Nb6C5 in contact with InGaAs2(001) | ML-r2SCAN with HSE06 band edges (remark: this method failed a lab check) | electron injection barrier -0.18 eV